Estimated by a model fitted to DFT

estimated DFT-HSE06 predicts that arsenic incorporated on the aluminum sublattice adjacent to zinc incorporated on the aluminum sublattice in sapphire (Al₂O₃) has a binding energy (positive if they attract) (As_Al(-2) + Zn_Al(-1) → As_Al–Zn_Al(-3)) of -0.63 eV.
ML-predicted DFT-HSE06 gives Cl on C's site next to S on Si's site in 4H-SiC (P63mc) a binding energy (positive if they attract) (between neutral defects) of 2.29 eV.
ML-estimated DFT-HSE06 gives interstitial Fe next to interstitial Fe in diamond cubic Si (Fd-3m) a binding energy (positive if they attract) (between neutral defects) of 0.35 eV.
estimated DFT-HSE06 predicts that hafnium incorporated on the indium sublattice adjacent to an oxygen vacancy in cubic In₂O₃ has a binding energy (positive if they attract) (Hf_In(+1) + v_O(+1) + e⁻ → Hf_In–v_O(+1)) of -0.56 eV.
surrogate DFT-HSE06 gives Sn on Ga's site next to Y on Ga's site in wurtzite GaN (P63mc) a binding energy (positive if they attract) (Sn_Ga(+1) + Y_Ga(0) → Sn_Ga–Y_Ga(+1)) of -0.03 eV.
ML-DFT-HSE06 predicts that Zn on Al's site next to Zn on Al's site in wurtzite AlN (P63mc) has a binding energy (positive if they attract) (Zn_Al(-1) + Zn_Al(-1) → Zn_Al–Zn_Al(-2)) of -0.6 eV.
surrogate DFT-HSE06 gives F on O's site next to Ta on Ga's site in β-Ga2O3 (C2/m) a binding energy (positive if they attract) (Fermi level at the conduction band's bottom) of 0.01 eV.
ML-DFT-HSE06 gives aluminum incorporated on the zirconium sublattice adjacent to tantalum incorporated on the zirconium sublattice in monoclinic ZrO₂ a binding energy (positive if they attract) (Fermi level at mid-gap) of 0.34 eV.
ML-DFT-HSE06 predicts that yttrium incorporated on the silicon sublattice adjacent to an interstitial potassium atom in beta-Si₃N₄ (P6₃/m) has a binding energy (positive if they attract) (between neutral defects) of 5.56 eV.
ML-predicted DFT-HSE06 predicts that F on O's site next to interstitial Cu in α-quartz GeO2 (P3121) has a binding energy (positive if they attract) (F_O(+1) + Cu_i(+1) → F_O–Cu_i(+2)) of -0.57 eV.
surrogate DFT-HSE06 predicts that interstitial Cu next to interstitial H in HfO2 (Pca21) has a binding energy (positive if they attract) (Cu_i(-1) + H_i(-1) → Cu_i–H_i(-2)) of 0.39 eV.
ML-estimated DFT-HSE06 gives germanium incorporated on the boron sublattice adjacent to phosphorus incorporated on the nitrogen sublattice in h-BN a binding energy (positive if they attract) (Ge_B(0) + P_N(0) → Ge_B–P_N(0)) of 0.96 eV.
estimated DFT-HSE06 gives gallium incorporated on the hafnium sublattice adjacent to sodium incorporated on the hafnium sublattice in HfZrO₄ (Pc) (compositionally ordered alloy) a binding energy (positive if they attract) (Ga_Hf(-1) + Na_Hf(0) → Ga_Hf–Na_Hf(-1)) of 0.94 eV.